Estimates for ideal, clean interfaces

- Si-ended 312 MAX-structured Ti3SiC2(0001) with an Ag(001) overlayer: ML-predicted r²SCAN+rVV10 (remark: this method has passed no lab check, and failed one on pairs that react) work of separation 2.25 J/m²